Estimates for ideal, clean interfaces

Pnnm PtGe2 (101)/Pnnm CuSe2 (001) interface by surrogate r2SCAN+rVV10 -> work of separation 1.1 J/m²
P42/mnm RuO2 (101)/P3221 SiO2 (01-11) interface by surrogate r2SCAN+rVV10 (remark: this method failed a lab check: work of separation) -> work of separation 1.6 J/m²
R3m NiS (11-20)/P-6m2 ZrTe (10-10) interface by surrogate r2SCAN+rVV10 -> work of separation 0.4 J/m²
Pm-3m CuAu3 (111)/Cmcm YSi (010) interface by surrogate r2SCAN+rVV10 -> work of separation 2.5 J/m²